Cs2AlTiO3N (space group R3), (01-12) surface by ML-r2SCAN meta-GGA => valence band maximum below the vacuum level 2.95 eV
(001) monoclinic Bi₃F₈ surface (space group P2₁/c, no. 14) by ML-r2SCAN+rVV10 => valence band maximum below the vacuum level 7.21 eV